Q: What does ML-r²SCAN+rVV10 give for LiFeSe2 [P1, no. 1]?
A: The predicted bandgap is 0.94 eV.